{"formula": "Fm-3m LaS(100) on Pm-3m NbO(100)", "xc": "ML-r2SCAN+rVV10", "shortest distance across [Å]": 2.50}